Task: estimate the ML-r2SCAN with HSE06 band edges result for substitutional carbon in orthorhombic Si (elemental silicon) (Cmcm) (in the growth regime where the defect forms most readily) (remark: further charges may be stable).
Answer: formation energy with Fermi level in mid gap 2.09 eV

Task: estimate the ML model of the study of a defect (r2SCAN, against HSE06's band edges) result for a gold interstitial in monoclinic ZrGe2O6 (C2/c) (remark: further charges may be stable).
Answer: defect's formation energy in mid-gap, under the growth that favours it 2.06 eV

Q: What does an ML model of the study of a defect (r2SCAN, against HSE06's band edges) give for iodine replacing sulfur in rhombohedral MgBe2S3 (R3m) (remark: further charges may be stable)?
A: The defect's formation energy in mid-gap, under the growth that favours it is 1.12 eV.

Task: estimate the ML-r2SCAN with HSE06 band edges result for a native sulfur interstitial in orthorhombic Mg3CaS4 (Pmmm) (in the growth regime where the defect forms most readily) (remark: further charges may be stable).
Answer: formation energy with Fermi level in mid gap 1.78 eV

Q: What does ML-r2SCAN+rVV10 with HSE06 band edges give for chlorine replacing selenium in trigonal ordered Mg0.5Hg0.5Se (P3m1) (in the growth regime where the defect forms most readily) (remark: further charges may be stable)?
A: The formation energy with Fermi level in mid gap is 0.20 eV.

Task: estimate the ML-r2SCAN with HSE06 band edges result for a missing zinc atom in monoclinic Zn2Si2SbAs3 (C2) (in the growth regime where the defect forms most readily) (remark: further charges may be stable).
Answer: formation energy with Fermi level in mid gap 1.18 eV

Task: estimate the ML-r2SCAN with HSE06 band edges result for a native gallium interstitial in orthorhombic GaTaO4 (gallium orthotantalate) (Pnc2) (in the growth regime where the defect forms most readily) (remark: further charges may be stable).
Answer: formation energy with Fermi level in mid gap -0.64 eV

Task: estimate the ML-r2SCAN with HSE06 band edges result for lead replacing bismuth in rhombohedral CaBi2HfO6 (R3) (in the growth regime where the defect forms most readily) (remark: further charges may be stable).
Answer: formation energy with Fermi level in mid gap -0.22 eV

Q: What does an ML model of the study of a defect (r2SCAN+rVV10, against HSE06's band edges) give for a hydrogen interstitial in orthorhombic MgSc2S4 (magnesium scandium sulfide) (Cmmm) (remark: further charges may be stable)?
A: The defect's formation energy in mid-gap, under the growth that favours it is 1.03 eV.

Task: estimate the ML-r2SCAN+rVV10 with HSE06 band edges result for Zn on Al's site in AlSb (F-43m) (in the growth that favours it most) (remark: further charges may be stable).
Answer: formation energy with Fermi level in mid gap -0.15 eV

Task: estimate the ML model of the study of a defect (r2SCAN, against HSE06's band edges, with one trapped carrier's self-interaction removed) result for interstitial Co in Al2SnO5 (Cmcm) (remark: further charges may be stable).
Answer: defect's formation energy in mid-gap, under the growth that favours it 0.69 eV

Task: estimate the ML-r2SCAN with HSE06 band edges result for F on S's site in MgS (Fm-3m) (in the growth that favours it most) (remark: further charges may be stable).
Answer: formation energy with Fermi level in mid gap 0.24 eV

Q: What does ML-r2SCAN with HSE06 band edges give for magnesium replacing copper in trigonal CuScS2 (P3m1) (in the growth regime where the defect forms most readily) (remark: further charges may be stable)?
A: The formation energy with Fermi level in mid gap is 0.92 eV.

Task: estimate the ML-r2SCAN+rVV10 with HSE06 band edges result for a hydrogen interstitial in triclinic Sc2S6O21 (P-1) (in the growth regime where the defect forms most readily) (remark: further charges may be stable).
Answer: formation energy with Fermi level in mid gap 1.17 eV

Q: What does ML-r2SCAN+rVV10 with HSE06 band edges give for scandium replacing germanium in monoclinic Ag2HgGeTe2S2 (C2) (in the growth regime where the defect forms most readily) (remark: further charges may be stable)?
A: The formation energy with Fermi level in mid gap is 1.58 eV.

Task: estimate the ML-r2SCAN with HSE06 band edges result for nitrogen replacing sulfur in monoclinic Cu2B2SeS3 (C2) (in the growth regime where the defect forms most readily) (remark: further charges may be stable).
Answer: formation energy with Fermi level in mid gap 2.07 eV

Q: What does an ML model of the study of a defect (r2SCAN, against HSE06's band edges) give for fluorine replacing oxygen in rhombohedral Li2Ta4O11 (R-3c) (remark: further charges may be stable)?
A: The defect's formation energy in mid-gap, under the growth that favours it is -1.19 eV.

Task: estimate the ML-r2SCAN+rVV10 with HSE06 band edges result for selenium on the magnesium site in rhombohedral ordered MgSe0.5S0.5 (R3m) (in the growth regime where the defect forms most readily) (remark: further charges may be stable).
Answer: formation energy with Fermi level in mid gap 2.09 eV

Task: estimate the ML model of the study of a defect (r2SCAN, against HSE06's band edges) result for iron replacing germanium in tetragonal MgCdGe2P4 (I-4) (remark: further charges may be stable).
Answer: defect's formation energy in mid-gap, under the growth that favours it 1.86 eV

Task: estimate the ML-r2SCAN+rVV10 with HSE06 band edges result for vanadium replacing molybdenum in hexagonal MoSe2 (molybdenum(IV) selenide) (P63/mmc) (in the growth regime where the defect forms most readily) (remark: further charges may be stable).
Answer: formation energy with Fermi level in mid gap -0.16 eV

Q: What does ML-r2SCAN with HSE06 band edges give for a missing selenium atom in tetragonal Cu2NiSnSe4 (copper nickel tin selenide) (I-4) (in the growth regime where the defect forms most readily) (remark: further charges may be stable)?
A: The formation energy with Fermi level in mid gap is 1.25 eV.

Task: estimate the ML-r2SCAN with HSE06 band edges result for Y on Bi's site in La5Bi5Se4S6O5 (P42/m) (in the growth that favours it most) (remark: further charges may be stable).
Answer: formation energy with Fermi level in mid gap 0.35 eV

Q: What does ML-r2SCAN+rVV10 with HSE06 band edges give for magnesium replacing terbium in orthorhombic CsTbZnSe3 (Cmcm) (in the growth regime where the defect forms most readily) (remark: further charges may be stable)?
A: The formation energy with Fermi level in mid gap is -0.11 eV.

Task: estimate the ML-r2SCAN with HSE06 band edges result for lanthanum replacing barium in tetragonal BaHfN2 (P4/nmm) (in the growth regime where the defect forms most readily) (remark: further charges may be stable).
Answer: formation energy with Fermi level in mid gap -0.70 eV